Learned estimates of DFT results for materials that may not exist.

formula	symmetry	method	result
monoclinic BiPt<sub>2</sub>Cu<sub>2</sub>	C2/m	ML-r2SCAN	electronic density of states at the Fermi level N(E<sub>F</sub>) 0.349 per eV per atom
rhombohedral Ba<sub>5</sub>Ca<sub>3</sub>S<sub>8</sub>	R-3m	ML-r2SCAN+rVV10	E-modulus 74 GPa
orthorhombic Mg<sub>2</sub>FeRhSb<sub>2</sub>	Ibam	ML-r2SCAN	Debye temperature T<sub>D</sub> 292 K
tetragonal CaMg<sub>8</sub>Ag<sub>4</sub>	I4/mmm	ML-r2SCAN	minimum principal-axis bare plasma energy ħω_p,min 5.13 eV